Estimated by a model fitted to DFT

Fm-3m CoSi2(111) on Pm-3n Cr3Si(111) by estimated r2SCAN+rVV10 -> W_sep 5.04 J/m^2
TaAs(101) on a LiPb(01-12) substrate by estimated r2SCAN+rVV10 -> W_sep 1.51 J/m^2
Fm-3m Rh2P(110) on Fm-3m CeO2(110) by estimated r2SCAN+rVV10 (remark: this method failed a lab check: work of separation) -> W_sep 1.82 J/m^2
CoB(001) on a Ca2ZnN2(110) substrate by estimated r2SCAN+rVV10 (remark: this method failed a lab check: work of separation) -> W_sep 2.07 J/m^2
Nb3Au(110) on a Lu2Ti2O7(110) substrate by estimated r2SCAN+rVV10 (remark: this method failed a lab check: work of separation) -> W_sep 1.97 J/m^2
TaRuSb(110) on an In4Sn3O12(001) substrate by estimated r2SCAN+rVV10 -> W_sep 2.38 J/m^2
Al(111) on a LaRh(010) substrate by estimated r2SCAN+rVV10 -> W_sep 2.01 J/m^2
AlInN2(010) [wurtzite (10-10)] on a MgGeN2(100) substrate by estimated r2SCAN+rVV10 -> W_sep 3.72 J/m^2
Pd2Ge(11-21) on a TiO2(100) (P42/mnm) substrate by estimated r2SCAN+rVV10 (remark: this method failed a lab check: work of separation) -> W_sep 0.74 J/m^2
NdPt2(110) on a Mo(110) substrate by estimated r2SCAN+rVV10 -> W_sep 3.89 J/m^2
Fm-3m Mg2Si(110) on F-43m BeSe(110) by estimated r2SCAN+rVV10 -> W_sep 0.45 J/m^2
Pm-3n W(111) on Fm-3m Ni(111) by estimated r2SCAN+rVV10 -> W_sep 4.9 J/m^2